Properties predicted by machine learning for possibly hypothetical materials (not simulated directly)

BaGe2TeSe4 [No. 98], temperature: 300 | ML-r2SCAN+rVV10 | isotopically pure average lattice thermal conductivity at 300 K (r2SCAN, BTE): 0.64 W m-1 K-1
IrCrP2Se6 [No. 5], at a temperature of 300 K | ML-r2SCAN+rVV10 | isotopically pure κph: 8.6 W m-1 K-1
RbYTe2 [R-3m], temperature: 300 | ML-r²SCAN | isotopically pure average lattice thermal conductivity at 300 K (r2SCAN, BTE): 2.69 W m-1 K-1
AlGeCN [C2], temperature: 300 | ML-r²SCAN | isotopically pure average lattice thermal conductivity at 300 K (r2SCAN, BTE): 146 W m-1 K-1
YAlB2O6 [No. 59], at a temperature of 300 K | ML-r2SCAN+U | isotopically pure κph: 9.6 W m-1 K-1
Ag2BeSiTe4 [No. 82] | ML-r2SCAN+rVV10 | isotopically pure average lattice thermal conductivity at 300 K (r2SCAN, BTE): 1.50 W m-1 K-1
Na2Al5Cd5Cu3Te15 [No. 8], at a temperature of 300 K | ML-r2SCAN+rVV10 | isotopically pure κph: 1.40 W m-1 K-1
CsZnSnScP2S2 [P-421m], temperature: 300 | ML-r²SCAN | isotopically pure average lattice thermal conductivity at 300 K (r2SCAN, BTE): 2.94 W m-1 K-1
Cs2CdSe3 [Cc], at 300 K | ML-r2SCAN+rVV10 | isotopically pure κph: 0.35 W m-1 K-1
indium selenoiodide [No. 62], at a temperature of 300 K | ML-r2SCAN+rVV10 | isotopically pure κph: 1.04 W m-1 K-1
BiRh7O12 [Pmma] | ML-r²SCAN | isotopically pure average lattice thermal conductivity at 300 K (r2SCAN, BTE): 11.7 W m-1 K-1
NiInON [No. 29], at a temperature of 300 K | ML-r²SCAN | isotopically pure κph: 15.7 W m-1 K-1